Approximate values: calculated results with some random noise added.

Evaluating the electron barrier from the lower sheet into the upper for monolayer GeS stacked on monolayer PtSe2 with approximate r²SCAN+rVV10 with HSE06 band edges gives 0.81 eV.
With approximate HSE, the migration barrier (within the (0 0 1) plane) for N migration by the vacancy mechanism in SiC (P63mc, 4H, on Si's site, paired with a vacancy of Si, charge +1) (remark: In r2SCAN a form with the empty site further from the guest, or the host further rearranged, lies up to 0.9 eV below the lowest compact form; In r2SCAN the search met a form with two or more host atoms on other elements' sites, 7.3 eV under the path's top; The program warned of excitonic_instability at the lowest form or on the highest hop, so an electronic state may not be the lowest; At the highest saddle the closed shell isn't the lowest electronic state) is about 7.31 eV.
With the approximate r²SCAN+rVV10 with HSE06 band edges functional, the hole barrier for single-layer phosphorene on a RuO2(110) electrode (remark: the sheet didn't stay whole; this method failed a lab check: a barrier's change between two contacts, against spectra) works out to about 1.1 eV.
Within the approximate HSE06 with spin–orbit coupling approximation, the shift of the electron barrier for a substitutional arsenic impurity at the amorphous-Ti0.50Si0.50-on-Si contact (sample 17, atomic plane 2, Si site 4, first shell of 3 Ti and 3 Si) takes the value about -0.06 eV.
In the approximate r²SCAN (VASP, relaxed) description of substitutional Sn on Ge site 5 of plane 4, with 1 Ge and 3 Si nearest neighbors, in wide sample 3 of an amorphous Ti0.50(Si,Ge)0.50 contact to Si0.5Ge0.5, the shift of the electron barrier is about -0.01 eV.
What does approximate r²SCAN give for the migration barrier (within the (0 0 1) plane) of zirconium diffusing interstitially in wurtzite GaN (q=+4) (remark: In r2SCAN a form with the displaced host atom further from the guest, or the host further rearranged, lies up to 0.2 eV below the lowest compact form)? 1.55 eV.
In this work, the transition level below conduction band (+1/-1) for a defect pair of an oxygen interstitial defect and substitutional aluminum (O_{i}–Al_{Si}) in diamond cubic Si (Fd-3m, cubic) at the approximate HSE level is about 1.01 eV.
What does approximate PBE0 give for the transition level above valence band (+1/0) of a defect pair of a potassium interstitial defect and a carbon-on-oxygen substitution (K_{i}–C_{O}) in quartz (SiO2) (P3221, trigonal)? 3.55 eV.
Result for Zr migration by the interstitial mechanism in CdTe (F-43m, zinc-blende, charge +4), approximate r²SCAN level, migration barrier (in all three dimensions): about 1.2 eV.
The shift of the electron barrier that approximate r²SCAN (VASP, relaxed) assigns to substitutional Se on Si site 1 (2 Ge and 2 Si neighbours) in plane 3 of the a-Ti0.50(Si,Ge)0.50/Si0.5Ge0.5 contact (wide sample 1) is about -0.51 eV.
Using approximate r²SCAN, we find that the transition level above valence band (+8/+7) for N on O's site next to a vacancy of O in hexagonal La2O3 (P-3m1) (remark: the host may rearrange around N_O–v_O(+8); N_O–v_O(+8) may not be converged; N_O–v_O(+7) has rearranged away from the named sites; N_O–v_O(+7) may not be converged; a level of N_O–v_O may be missing) is -0.11 eV.
Property: segregation energy (from the interior of Si0.75Ge0.25); system: aluminum occupying germanium or silicon sites at the interface of silicon grown on (001)-oriented Si0.75Ge0.25 (0.83×10¹⁴ per cm²) (remark: the alloy is an ordered stand-in); approximate r²SCAN value: about 0.00 eV.
Note on a defect pair of a hydrogen interstitial defect and a germanium-on-silicon substitution (H_{i}–Ge_{Si}) in β-Si3N4: binding energy (positive if they attract) (between neutral defects) with approximate HSE is about 0.42 eV.
Entry for Li on Al's site next to O on N's site in wurtzite AlN (P63mc): approximate HSE binding energy (positive if they attract) (between neutral defects) = 6.0 eV.
Approximate r²SCAN | substitutional Be on the Al or Ga site at the Al0.25Ga0.75N/GaN(0001) heterointerface (0.95×10¹⁴ per cm²) | segregation energy (from the interior of Al0.25Ga0.75N) | about -0.12 eV
As for hydrogen diffusing interstitially in ordered crystalline ZnGaInO4 (q=+1), the upper bound on the migration barrier (in all three dimensions) with approximate r²SCAN comes out at 1.51 eV.
System: a defect pair of a nitrogen-on-oxygen substitution and an aluminum-on-indium substitution (N_{O}–Al_{In}) in bixbyite In2O3 (remark: the host may rearrange around Al_In–N_O(+4); the host may rearrange around Al_In–N_O(+3)); functional: approximate HSE; transition level below conduction band (+4/+3): 1.80 eV.
